1. cesium niobium molybdenum oxide (CsNb3Mo2O14) (space group R-3m): ML-DFT-r2SCAN ε_∞ (r2SCAN) 4.22
2. potassium beryllium gallium chloride (KBeGaCl4) (space group P21/m): ML-r2SCAN and r2SCAN+rVV10 high-frequency dielectric constant ε_∞ 3.04
3. Ga4Sb3As (space group I-42m): ML-DFT-HSE06 high-frequency dielectric constant ε_∞ 13.1
4. Ba3Si4B6O20 (space group P21): ML-DFT-r2SCAN ε_∞ (r2SCAN) 2.82
5. radium ytterbium protactinium oxide (Ra2YbPaO6) (space group Fm-3m): ML-DFT-HSE06 high-frequency dielectric constant ε_∞ 3.80
6. Li4Na5CuCd4In10S24 (space group P1): ML-DFT-r2SCAN ε_∞ (r2SCAN) 4.92
7. RbBa(CO3)F (space group P-6c2): ML-DFT-HSE06 high-frequency dielectric constant ε_∞ 2.35
8. AgGe2O6F2 (space group P21/c): ML-DFT-HSE06 high-frequency dielectric constant ε_∞ 3.93
9. barium yttrium oxide (Ba5Y6O14) (space group Cmc21): ML-DFT-r2SCAN ε_∞ (r2SCAN) 3.81
10. Ba2Ga2SiO7 (space group P21): ML-DFT-HSE06 high-frequency dielectric constant ε_∞ 2.99
11. Ag2TaSbO6 (space group C2/m): ML-DFT-r2SCAN ε_∞ (r2SCAN) 5.02
12. yttrium lanthanum oxide (YLaO3) (space group Pnma): ML-DFT-r2SCAN ε_∞ (r2SCAN) 4.28